Crystal & Space group & Theory & Estimated VBM–CBM gap [eV] \\
\hline
monoclinic MgCd$_{2}$O$_{3}$ & Cc, #9 & ML-HSE06 & 2.0 \\
CaGeS2 & R3m & ML-HSE06 & 1.6 \\